Values estimated by a neural network for real and hypothetical materials (not calculations):

Compound  Space group  Theory  Result
Ca3Nb4Ga7  C2/m  ML-r2SCAN  plasma frequency 2.2 eV
NaCuPaS<sub>3</sub>  P-3  ML-r2SCANh  static permittivity 14